Machine-learning estimates, not calculations

estimated r2SCAN+rVV10 run on I4/mmm Y2BiO2(103) covered by P2_1/m Nb2Se3(10-1) finished: work of separation per unit area = 0.79 J/m²
estimated r2SCAN+rVV10 run on Ia-3 AgSbF6(100) covered by Fm-3m HfN(100) (remark: this method failed a lab check: work of separation) finished: work of separation per unit area = 4.37 J/m²
estimated r2SCAN+rVV10 run on Pm-3m KTaO3(100) covered by I4/mmm Y2BiO2(001) (remark: this method failed a lab check: work of separation) finished: work of separation per unit area = 1.13 J/m²
estimated r2SCAN+rVV10 run on Ia-3 Mg3P2(110) covered by I4/mmm Bi2O2Se(103) finished: work of separation per unit area = 1.33 J/m²